# Properties predicted by machine learning for possibly hypothetical materials (not simulated directly)

amorphous La2O3–Al2O3–SrO–HfO2 (36.5 mol% La2O3, 22.2 mol% Al2O3, 27 mol% SrO, 14.3 mol% HfO2) by ML-r2SCAN with HSE06's shift (remark: a learned potential made the glass; this method failed a lab check) -> estimated optical gap E_opt from Tauc extrapolation 5.32 eV
amorphous MgO–ZrO2–B2O3 (75.3 mol% MgO, 21.6 mol% ZrO2, 3.1 mol% B2O3) by ML-r2SCAN with HSE06's shift (remark: a learned potential made the glass; this method failed a lab check) -> estimated optical gap E_opt from Tauc extrapolation 5.19 eV
amorphous B2O3–Ta2O5 (97 mol% B2O3, 3 mol% Ta2O5) by ML-r2SCAN with HSE06's shift (remark: a learned potential made the glass; this method failed a lab check) -> estimated optical gap E_opt from Tauc extrapolation 6.76 eV
amorphous As18P5Se77 by ML-r2SCAN with HSE06's shift (remark: a learned potential made the glass; this method failed a lab check) -> estimated optical gap E_opt from Tauc extrapolation 1.51 eV
amorphous Ge9Te72Se19 by ML-r2SCAN with HSE06's shift (remark: a learned potential made the glass; this method failed a lab check) -> estimated optical gap E_opt from Tauc extrapolation 0.65 eV
amorphous Ge43Sb29S28 (at.%) by ML-r2SCAN with HSE06's shift (remark: a learned potential made the glass; this method failed a lab check) -> estimated optical gap E_opt from Tauc extrapolation 0.36 eV
amorphous TiO2–Nb2O5–La2O3 (76.5 mol% TiO2, 19.1 mol% Nb2O5, 4.3 mol% La2O3) by ML-r2SCAN with HSE06's shift (remark: a learned potential made the glass; this method failed a lab check) -> estimated optical gap E_opt from Tauc extrapolation 4.09 eV
amorphous Hf60Al40 oxynitride with 13% N by ML-r2SCAN with HSE06's shift (remark: a learned potential made the glass; this method failed a lab check) -> estimated optical gap E_opt from Tauc extrapolation 4.47 eV